Estimates for ideal, clean interfaces

Pnma Ni2Si(100) on P6/mmm LaGa2(0001); ML-estimated r2SCAN+rVV10; interface separation energy 3.08 J/m^2
Mo2N(100) [I41/amd]/CdCl2(0001) [R-3m]; ML-estimated r2SCAN+rVV10 (remark: this method failed a lab check: work of separation); interface separation energy 0.43 J/m^2
Mo3Ge(100) [Pm-3n]/Na2Te(110) [Fm-3m]; ML-estimated r2SCAN+rVV10 (remark: this method failed a lab check: work of separation); interface separation energy 1.23 J/m^2
PtSn2(111) [Fm-3m]/Al2O3(01-12) [R-3c]; ML-estimated r2SCAN+rVV10 (remark: this method failed a lab check: work of separation); interface separation energy 0.55 J/m^2